ML-r2SCAN meta-GGA predicts that PbY₂S₄ in #62 has a stiffness coefficient c12 of 37 GPa.
ML-r2SCAN meta-GGA predicts that La₄Pd₃RuSi₄ in #115 has a stiffness coefficient c12 of 62 GPa.
ML-r2SCAN meta-GGA gives Cu2ZnAl in P3m1 a stiffness coefficient c12 of 95 GPa.
ML-r²SCAN+U predicts that MgTa₄O₄(PO₄)₄ in #2 has a stiffness coefficient c12 of 58 GPa.
ML-r²SCAN+rVV10 gives Ni5AlTe2 in I4/mmm a stiffness coefficient c12 of 38 GPa.
ML-r2SCAN meta-GGA predicts that Lu₂SiSe in #141 has a stiffness coefficient c12 of 25 GPa.
ML-r2SCAN meta-GGA gives Ra₂BaLaPd₄ in #25 a stiffness coefficient c12 of 28 GPa.
ML-r2SCAN meta-GGA gives Mg₃TiMn₃Ni₂Pt₃ in #216 a stiffness coefficient c12 of 115 GPa.